These calculated values have been blurred a little, so none is exact

We ran approximate DFT-HSE06 on Ca on Hf's site next to W on Hf's site in monoclinic HfO2 (P21/c) and found that its E(3-/2-) - E_VBM is 5.02 eV.
When La on Zr's site next to Ta on Hf's site in HfZrO4 (Pc) (an ordered alloy) is calculated with approximate DFT-HSE06 (remark: the host may rearrange around La_Zr–Ta_Hf(+2)), the E(+/2+) - E_VBM is 0.47 eV.